ML-r2SCAN+U shifted to the HSE06 gap predicts that La3MgAlVGa3O13 in P21 has an onset of direct absorption at 1 per μm of 3.67 eV. ML-r2SCAN+U+rVV10 shifted to the HSE06 gap predicts that PuInPbCl6 in R-3 has an onset of direct absorption at 1 per μm of 3.96 eV. ML-r2SCAN+rVV10 shifted to the HSE06 gap gives NpPb2Rb3Se6 in C2/m an onset of direct absorption at 1 per μm of 1.13 eV. ML-r2SCAN+rVV10 shifted to the HSE06 gap gives C12H12N2Te4S2 in C2/c an onset of direct absorption at 1 per μm of 2.14 eV. ML-r2SCAN shifted to the HSE06 gap gives NbGaSr2O6 in I4/m an onset of direct absorption at 1 per μm of 5.23 eV. ML-r2SCAN shifted to the HSE06 gap predicts that RbFrCI3 in C2/m has an onset of direct absorption at 1 per μm of 3.68 eV. ML-r2SCAN+rVV10 shifted to the HSE06 gap predicts that C14H9BrOS in P21 has an onset of direct absorption at 1 per μm of 3.43 eV. ML-r2SCAN+rVV10 shifted to the HSE06 gap predicts that Hg2Cr2O8·H2O in C2/c has an onset of direct absorption at 1 per μm of 3.57 eV. ML-r2SCAN shifted to the HSE06 gap with spin–orbit coupling gives La2(SO4)3 in C2/c an onset of direct absorption at 1 per μm of 6.78 eV. ML-r2SCAN+rVV10 shifted to the HSE06 gap predicts that Y2GeS5 in P21/c has an onset of direct absorption at 1 per μm of 3.12 eV. ML-r2SCAN shifted to the HSE06 gap gives gold(III) sulfide in Fddd an onset of direct absorption at 1 per μm of 1.69 eV. ML-r2SCAN shifted to the HSE06 gap predicts that CuSrSi2O6 in I4/mmm has an onset of direct absorption at 1 per μm of 4.38 eV. ML-r2SCAN+U shifted to the HSE06 gap predicts that cobalt rhodite in I-4 has an onset of direct absorption at 1 per μm of 2.43 eV. ML-r2SCAN+U shifted to the HSE06 gap gives Sn2Ti3Mn3O16 in Cm an onset of direct absorption at 1 per μm of 3.57 eV. ML-r2SCAN+U shifted to the HSE06 gap gives copper(II) nitrate in Pbca an onset of direct absorption at 1 per μm of 4.06 eV. ML-r2SCAN+U shifted to the HSE06 gap predicts that PaCrGe2O8 in I-4m2 has an onset of direct absorption at 1 per μm of 3.43 eV. ML-r2SCAN shifted to the HSE06 gap predicts that Zr7RhSr8O24 in P-1 has an onset of direct absorption at 1 per μm of 2.44 eV. ML-r2SCAN+U shifted to the HSE06 gap gives MnBi2LaO6 in P1 an onset of direct absorption at 1 per μm of 3.02 eV. ML-r2SCAN shifted to the HSE06 gap gives PuCe2La6Cs9O18 in P21 an onset of direct absorption at 1 per μm of 2.39 eV. ML-r2SCAN shifted to the HSE06 gap predicts that K4PbO4 in P-1 has an onset of direct absorption at 1 per μm of 3.18 eV. ML-r2SCAN shifted to the HSE06 gap predicts that Mo2Fr2O7 in P-1 has an onset of direct absorption at 1 per μm of 5.29 eV. ML-r2SCAN shifted to the HSE06 gap gives Ca2TeO5 in I-42m an onset of direct absorption at 1 per μm of 4.70 eV. ML-r2SCAN+U shifted to the HSE06 gap predicts that SrMnP2O8 in C2/m has an onset of direct absorption at 1 per μm of 3.59 eV. ML-r2SCAN+rVV10 shifted to the HSE06 gap predicts that MnBiKTe3 in Cmcm has an onset of direct absorption at 1 per μm of 1.69 eV.